# Surrogate-model predictions for known or invented materials (not calculations)

AuSbO₄ in C2/c, substitutional tellurium impurity at the antimony site by ML-DD-RSH-CAM (remark: further charges may be stable) → donor level (0/+1) above Ev 3.15 eV
Ni₅GeSb in Cmcm by ML-r²SCAN → ρ(300 K) 17.7 uOhm cm
Ba₂HoCl₇ in P2₁/c by ML-r²SCAN → CBM effective mass 4.7 m_e
TbBeTlCd₃Te₈ in P1̄, substitutional lithium impurity at the cadmium site by ML-r2SCAN+rVV10 with HSE06 band edges (remark: further charges may be stable; 4f levels left out) → acceptor level (-1/0) above Ev 0.06 eV
Mg₂SiO₄(010)/Cu₂WS₄(001) interface by ML-r2SCAN+rVV10 with HSE06 band edges → band offset VBM(Mg₂SiO₄) − VBM(Cu₂WS₄) -1.04 eV
amorphous AlO₁.₀₉N₀.₂₇/monolayer MoTe₂ by ML-r2SCAN with hybrid band edges (remark: a learned potential made the glass; this method failed a lab check) → band offset CBM(Al₁O₁.₀₉N₀.₂₇) − CBM(MoTe₂) 1.33 eV
interface between YNi and AlGaAs₂(110) by ML-r²SCAN → interfacial energy γ -1.11 J/m²
LaSI in R3̄m by ML-r2SCAN+rVV10 → bulk modulus B 20.8 GPa
Pd4Pt4Bi in I4/mmm by ML-r2SCAN+rVV10 → bulk modulus B 214 GPa
amorphous Si₁₆Te₁₉Se₆₅ by ML-r2SCAN with HSE06's shift (remark: a learned potential made the glass; this method failed a lab check) → predicted Tauc band gap 1.21 eV
P63/mmc C(0001) on Cmc21 K2S3(100) by ML-r2SCAN+rVV10 (remark: this method failed a lab check) → W_sep 0.20 J/m²
Ge₄Ir₉Pd₇ in Pm by ML-r²SCAN → G 78 GPa
amorphous (P₂O₅)₀.₅₀₄(MgO)₀.₃₁₆(BaO)₀.₁₈ by ML-r2SCAN with HSE06's shift (remark: a learned potential made the glass; this method failed a lab check) → predicted Tauc band gap 7.27 eV
Y21Ta5Si7Te16 in F222 by ML-r2SCAN+rVV10 → intraband plasma frequency 1.53 eV
La₅Ge₃N in P6₃/mcm, (101̄1) surface by ML-r²SCAN → work function φ 2.56 eV
La0.5Y0.5ScO3/KTaO3 on Ca0.5Pb0.5ZrO3(001) by an ML model of a dielectric-dependent hybrid + spin-orbit coupling (remark: this method failed a lab check) → band offset CBM(KTaO₃) − CBM(La₀.₅Y₀.₅ScO₃) -2.54 eV
amorphous (Al₂O₃)₀.₅₃(Ta₂O₅)₀.₄₇ by ML-r²SCAN (remark: a learned potential made the glass) → static dielectric constant 12.3
amorphous B₀.₆₇Ca₀.₃₃O₁.₀₇₃N₀.₁₇₅ by ML-r2SCAN+rVV10 (remark: a learned potential made the glass) → elastic modulus (E) 62 GPa
Sr₄Bi₂Te in I4̄2d by ML-r²SCAN → low-frequency dielectric constant 17.8
interface between TiNi₃ and diamond(001) by ML-r²SCAN → interfacial energy γ 3.76 J/m²
amorphous Si51Al33La16 oxynitride with 20% N by an ML model of a learned potential → density 3.40 g cm⁻³
BaAl₂O(BO₃)₂ in R32, substitutional titanium impurity at the aluminum site by ML-r2SCAN with HSE06 band edges (remark: further charges may be stable) → donor level (0/+1) above Ev 4.22 eV
Zr₃Mg/amorphous HfO₂ interface by ML-r²SCAN (remark: a learned potential made the glass; this method failed a lab check) → gate electrode EWF 3.38 eV
TiZrO in P2₁/c by ML-r²SCAN → ρ(300 K) 53 uOhm cm
FeSe₂(001)/AlP(110) interface by ML-r2SCAN+rVV10 with HSE06 band edges → band offset VBM(FeSe₂) − VBM(AlP) 0.63 eV
Nb4N5 on Si(001), with segregated P by ML-r2SCAN with HSE06 band edges (remark: this method failed a lab check) → electron Schottky barrier 0.51 eV
NpTi3In8Br24 in R-3m by ML-HSE → predicted band gap 1.33 eV
Sr₄PAsI₂ in P2/m by ML-r2SCAN+rVV10 → predicted band gap 1.65 eV
ZnSnP₂(100)/Cu(100) interface by ML-r2SCAN+rVV10 (remark: this method failed a lab check) → W_sep 2.07 J/m²
amorphous Si85N15 at 2.395 g/cm³ by ML-r2SCAN+rVV10 (remark: a learned potential made the glass) → ΔE_form 0.00 eV/atom
crystalline Hf₃AgN₄/amorphous HfO₂ interface by ML-r²SCAN (remark: a learned potential made the glass) → unrelaxed W_sep 2.27 J/m²
Pb₂Zn₂CrO₉ in P1̄ by ML-r2SCAN+U (remark: without LO-TO splitting) → highest-frequency Γ mode without LO–TO splitting 897 cm⁻¹